None of the values below was calculated or measured; each is a machine-learned estimate of what the named method would yield. Some random noise has been added.

The table lists the ML-predicted r²SCAN+rVV10 impurity-modified work of separation for the interface between Cu (111) and lithium niobate-structured LiNbO3 (11-20) containing a sheet density of 6.1e14 Si atoms per cm² (remark: this method failed a lab check: a work of adhesion's change between two substrates) as 1.17 J/m2.
Question: For Co (0001) on rhombohedral oxyfluoride-structured YOF (0001) with N at a coverage of 0.43 ML between them (remark: this method failed a lab check: a work of adhesion's change between two substrates), what is the work of separation in ML-predicted r²SCAN+rVV10? Answer: about 0.4 J/m2.
With exchange and correlation described by ML-predicted r²SCAN+rVV10, the work of separation (relaxed separated slabs minus the joined interface, per unit area, with the impurity on its preferred side) for the Ca (111)/B-terminated CuAl2-structured W2B (001) stack with H at an areal density of 12.2 nm^-2 between the layers (remark: this method has passed no lab check, and failed one on pairs that react) is 1.5 J/m2.
We consider TiAl (101) on CrB-structured TaB (111) with 1.2e15 C atoms per square centimetre trapped beneath the film (remark: this method has passed no lab check, and failed one on pairs that react), for which the ML-predicted r²SCAN+rVV10 film-substrate work of separation (including relaxation, with the impurity remaining on the surface where it is more stable) is 4.25 J/m2.
As for RuAl (110) on ζ-Fe2N-structured Mo2C (111) with F at a dose of 4.1e14 cm^-2 where the two meet (remark: not checked against measurements), the work of separation with ML-predicted r2SCAN meta-GGA comes out at about 1.6 J/m2.
If ML-predicted r²SCAN+rVV10 is used for Rh (111) bonded to delafossite-structured PtCoO2 (11-20) with N at 0.28 monolayer coverage in between (remark: this method has passed no lab check, and failed one on pairs that react), the resulting relaxed film-substrate work of separation is 2.4 J/m2.
The entry for Zr (0001) on FeB-structured TiSi (110) with 6.7e14 atoms/cm² of Si where the two meet (remark: not checked against measurements) records the ML-predicted r2SCAN meta-GGA relaxed work of adhesion as about 3.1 J/m2.
Question: For Al (001) on molybdenum disilicide-structured MoSi2 (001) with 13.0 C atoms per square nanometre between them (remark: not checked against measurements), what is the work of separation in ML-predicted r2SCAN meta-GGA? Answer: 1.1 J/m2.
The value we adopt for the ML-predicted r²SCAN+rVV10 work of separation of ζ-Fe2N-structured W2C (101) covered first with O impurities at 1.1e15 cm⁻² and then with Ag (111) (remark: this method has passed no lab check, and failed one on pairs that react) is 0.87 J/m2.
